Surrogate-model predictions

Crystal, Functional, Remark, Work of separation [J/m²]
CuAl(11-2)/Y₅Ge₃(10-10), ML-r²SCAN+rVV10, -, 2.8
Lu(10-10)/Bi₂Te₃(0001), ML-r²SCAN+rVV10, this method failed a lab check: work of separation, 2.3
YPt₃(110)/LaScO₃(001), ML-r²SCAN+rVV10, this method failed a lab check: work of separation, 2.2
Ti₂O(0001)/ZrGe₂(010), ML-r²SCAN+rVV10, -, 4.7
RuP₂(010)/Mg₂GeO₄(111), ML-r²SCAN+rVV10, -, 2.1
MoSi₂(001)/SrTe(100), ML-r²SCAN+rVV10, this method failed a lab check: work of separation, 0.7
BaMoO₃(110)/Bi₂O₂Se(103), ML-r²SCAN+rVV10, this method failed a lab check: work of separation, 1.4
FePd(101)/Cu(110), ML-r²SCAN+rVV10, -, 3.1
Pm-3m Ti3AlN(100) on Pnma Sb2Se3(101), ML-r²SCAN+rVV10, this method failed a lab check: work of separation, 1.6
Pb(111)/MoC(10−10) interface, ML-r²SCAN+rVV10, "this method has passed no lab check, and failed one on pairs that react", 1.6
InTe(111)/PrMg(110), ML-r²SCAN+rVV10, -, 1.8
Hf₂Si(001)/Nb(100), ML-r²SCAN+rVV10, -, 4.8
LaSe(100)/CoGa₃(001), ML-r²SCAN+rVV10, -, 1.9
Ta₂GaC(0001)/ZnCN₂(110), ML-r²SCAN+rVV10, this method failed a lab check: work of separation, 1.8
Zr₃Al₃C₅(0001)/WC(10-11), ML-r²SCAN+rVV10, -, 2.9
NbAs(001)/cubic CdSe(110), ML-r²SCAN+rVV10, this method failed a lab check: work of separation, 2.1